| formula | method | interface energy [J/m2] |
|---|---|---|
| HfNi2Si2 deposited on ZnS (001) | ML-r²SCAN | 0.8 |
| Sc3In deposited on SiGe (110) | ML-r²SCAN | -1.1 |